M'-type TaGdO4, pair of Gd_Ta and Ta_Gd antisite defects, charge: 0 by ML-DFT-r2SCAN -> energy cost of swapping two nearby atoms 2.9 eV